Estimated by a model fitted to DFT

hexagonal Yb3Si5(10-11) on top of tetragonal TaNi2(001) was studied in estimated r2SCAN+rVV10, where its work of separation equals 3.29 J/m².
hexagonal RhTe(10-10) on top of tetragonal GeO2(110) was studied in estimated r2SCAN+rVV10 (remark: this method failed a lab check: work of separation), where its work of separation equals 0.35 J/m².
tetragonal NbIr(100) on top of cubic Si(100) was studied in estimated r2SCAN+rVV10 (remark: this method failed a lab check: work of separation), where its work of separation equals 4.33 J/m².
Within estimated r2SCAN+rVV10, tetragonal TiAl3(101) on top of cubic LiTl(110) is found to have a work of separation of 1.89 J/m².
orthorhombic ZrGe2(001) on top of cubic Cu3NbS4(100) was studied in estimated r2SCAN+rVV10 (remark: this method failed a lab check: work of separation), where its work of separation equals 1.29 J/m².
Within estimated r2SCAN+rVV10, tetragonal In(110) on top of cubic HoHg(111) is found to have a work of separation of 2.02 J/m².
Within estimated r2SCAN+rVV10, hexagonal Nd(0001) on top of TiSi2(010) (Fddd) is found to have a work of separation of 2.62 J/m².
trigonal Ti3O(0001) on top of cubic TmTl(100) was studied in estimated r2SCAN+rVV10, where its work of separation equals 3.37 J/m².